Estimates for ideal, clean interfaces

Within ML-estimated r2SCAN+rVV10, Co (0001) bonded to YB₂ (101̄1) (remark: this method has passed no lab check, and failed one on pairs that react) is found to have a W_sep of 3.29 J/m².

P-31c Ti3O(0001) on Fddd TiGe2(001) was studied in ML-estimated r2SCAN+rVV10, where its W_sep equals 4.43 J/m².

Within ML-estimated r2SCAN+rVV10, Sr₂SnS₄ (100)/Cu₂SiS₃ (010) is found to have a W_sep of 0.45 J/m².

Rb₂HgO₂ (001)/BaSe (100) was studied in ML-estimated r2SCAN+rVV10, where its W_sep equals 0.22 J/m².

ThGe (100)/RuB₂ (001) was studied in ML-estimated r2SCAN+rVV10, where its W_sep equals 2.91 J/m².

Within ML-estimated r2SCAN+rVV10, CuSe₂ (010)/TiSi₂ (010) [Cmcm] is found to have a W_sep of 1.77 J/m².

Within ML-estimated r2SCAN+rVV10, Ta₃AlC₂ (0001)/Sn (110) is found to have a W_sep of 3.13 J/m².

V₂AlC (101̄0)/RbI (110) was studied in ML-estimated r2SCAN+rVV10 (remark: this method failed a lab check: work of separation), where its W_sep equals 0.31 J/m².

Within ML-estimated r2SCAN+rVV10, Sr (0001)/hexagonal Co (0001) is found to have a W_sep of 2.23 J/m².

TaIr₃ (110)/Ta (110) was studied in ML-estimated r2SCAN+rVV10, where its W_sep equals 6.05 J/m².

Pm-3m TmIn3(111) on P63/mmc Zr(0001) was studied in ML-estimated r2SCAN+rVV10, where its W_sep equals 2.87 J/m².

V₂C (010)/SnSe (100) [Pnma] was studied in ML-estimated r2SCAN+rVV10 (remark: this method failed a lab check: work of separation), where its W_sep equals 2.01 J/m².

Within ML-estimated r2SCAN+rVV10, Pm-3m Ba3SnO(100) on Fm-3m YSb(100) is found to have a W_sep of 0.96 J/m².

Within ML-estimated r2SCAN+rVV10, SiC (110) [F4̄3m]/BeSe (110) is found to have a W_sep of 1.64 J/m².

Pm-3m NiAl(110) on Fm-3m Au(100) was studied in ML-estimated r2SCAN+rVV10, where its W_sep equals 2.88 J/m².

Within ML-estimated r2SCAN+rVV10, TaGe₂ (101̄0)/Te₃SeO₈ (001) (remark: this method failed a lab check: work of separation) is found to have a W_sep of 1.3 J/m².

Fm-3m Al(100) on I41/amd Mg2NF(001) was studied in ML-estimated r2SCAN+rVV10 (remark: this method failed a lab check: work of separation), where its W_sep equals 1.47 J/m².

Ca₂SiO₄ (010)/trigonal GeO₂ (101̄0) was studied in ML-estimated r2SCAN+rVV10, where its W_sep equals 2.58 J/m².

Within ML-estimated r2SCAN+rVV10, NbRu (101)/Ni₅Ge₃ (100) is found to have a W_sep of 4.36 J/m².

Within ML-estimated r2SCAN+rVV10, Nb₃B₄ (001)/BaSe₃ (001) (remark: this method failed a lab check: work of separation) is found to have a W_sep of 2.88 J/m².

Zr₂Ni (101)/TaC (100) was studied in ML-estimated r2SCAN+rVV10, where its W_sep equals 3.25 J/m².

Pt (110)/BaAu₂P₄ (001) was studied in ML-estimated r2SCAN+rVV10 (remark: this method failed a lab check: work of separation), where its W_sep equals 3.2 J/m².

Ru₄Si₃ (001)/TiRe (110) was studied in ML-estimated r2SCAN+rVV10, where its W_sep equals 4.85 J/m².

Ti₂C (110)/t-ZrO₂ (001) was studied in ML-estimated r2SCAN+rVV10 (remark: this method failed a lab check: work of separation), where its W_sep equals 2.26 J/m².